Task: estimate the ML model of a dielectric-dependent hybrid with spin–orbit coupling result for the Sr$_{0.5}$Pb$_{0.5}$Zr$_{0.25}$Hf$_{0.75}$O$_{3}$–BiScO$_{3}$ heterointerface, coherently strained to (001)-oriented BiScO$_{3}$ (remark: this method failed a lab check).
Answer: band offset CBM(BiScO$_{3}$) − CBM(Sr$_{0.5}$Pb$_{0.5}$Zr$_{0.25}$Hf$_{0.75}$O$_{3}$) -0.70 eV